Estimated by a model fitted to DFT

hexagonal La2O3, Nb_La with a neighbouring V_La in the -1 charge state
functional: surrogate r2SCAN
rate-limiting migration barrier: 2.07 eV

ZnTe (space group F-43m), Sb_i in the +3 charge state, zinc-blende
functional: ML-r2SCAN
migration barrier: 1.15 eV

hafnon, HfSiO4, Co in interstitial configuration, q = +3
functional: ML-predicted HSE06
migration barrier: 1.1 eV

BeO (space group P63mc), -1 state of Sc on Be moving with a neighbouring V_Be, wurtzite
functional: estimated r2SCAN
hopping barrier for long-range diffusion: 2.3 eV

rock-salt ZrN, As_Zr-V_Zr pair
functional: ML-r2SCAN
diffusion barrier: 3.18 eV

θ-Al2O3, vacancy-assisted I on O sites (with V_O) [+1]
functional: ML-r2SCAN
energy barrier for diffusion (excluding formation): 4.28 eV

ZnS (space group F-43m), interstitially diffusing Pd, q = 0, zinc-blende
functional: ML-predicted r2SCAN
hopping barrier for long-range diffusion: 0.51 eV

SiC, Cu_Si-V_Si pair in the +2 charge state, 3C
functional: surrogate HSE06
migration barrier: 4.88 eV

Ga2O3 (space group C2/m), Ni interstitial [0], β-phase
functional: ML-predicted HSE06
migration enthalpy: 0.39 eV

fluorite-type NiSi2, W substituting Ni and migrating via a Ni vacancy
functional: estimated r2SCAN
diffusion barrier: 3.3 eV

GaAs (space group F-43m), substitutional F on the As sublattice diffusing with a As vacancy [+1], zinc-blende
functional: surrogate r2SCAN
rate-limiting migration barrier: 2.56 eV

CdTe, interstitially diffusing S in the +1 charge state, zinc-blende
functional: ML-HSE06
energy barrier for diffusion (excluding formation): 0.86 eV